Estimates from a network trained on simulations for materials that may not exist (not simulated directly):

Calculations on the (103) surface of CoInAs [Pmn21] with ML-r2SCAN yield a work function of 4.4 eV.

With ML-HSE06, we obtain for Hg3ZnS4 [P-43m] an electronic permittivity of 7.3.

With ML-r2SCAN, we obtain for the zinc telluride (001)/ZrAg interface an interface energy of -0.1 J/m².

Calculations on As1 Mg1 P1 Sn1 [Cc, #9] with ML-r2SCAN yield an electronic permittivity of 9.